CaZrGeO5 (C2/c), (100) surface by ML-r2SCAN meta-GGA -> tensile surface stress averaged over directions 2.08 N/m
CrH4TaO2 (P2_1/c), (100) slab by ML-r2SCAN+rVV10 -> tensile surface stress averaged over directions 0.32 N/m
Co2SiAl (P4/mmm), (111) surface by ML-r2SCAN meta-GGA -> tensile surface stress averaged over directions 3.59 N/m
GeRu2O7 (P2_1/c), (001) slab by ML-r2SCAN meta-GGA -> tensile surface stress averaged over directions 0.84 N/m
MoScO4 (I4_1/amd), (100) slab by ML-r2SCAN+U -> tensile surface stress averaged over directions 1.72 N/m
Bi3Ti (P2_1/c), (111) slab by ML-r2SCAN+rVV10 -> tensile surface stress averaged over directions 0.67 N/m
ErKSi3P2S13 (C2/c), (111) slab by ML-r2SCAN+rVV10 -> tensile surface stress averaged over directions 0.03 N/m
MnCaBaO4 (I4/mmm), (100) slab by ML-r2SCAN+U -> tensile surface stress averaged over directions 1.38 N/m
NiHo2B10 (Pbam), (110) slab by ML-r2SCAN meta-GGA -> tensile surface stress averaged over directions 1.25 N/m
Ho4GeO (Imma), (110) slab by ML-r2SCAN meta-GGA -> tensile surface stress averaged over directions 1.04 N/m
HfNiSi2 (Cmcm), (110) surface by ML-r2SCAN meta-GGA -> tensile surface stress averaged over directions 1.49 N/m
Ta5N6 (P6_3/mcm), (10-12) slab by ML-r2SCAN meta-GGA -> tensile surface stress averaged over directions 0.95 N/m